Values estimated by a neural network for materials that may not exist (not calculations):

Task: estimate the ML-r2SCAN+rVV10 result for BiOCl monolayer on a Ru(10-11) electrode.
Answer: unrelaxed work of separation W_sep 0.6 J m-2

Q: What does ML-r2SCAN+rVV10 give for MoTe₂ monolayer on a 1T-TaS₂ electrode?
A: The unrelaxed work of separation W_sep is 0.3 J m-2.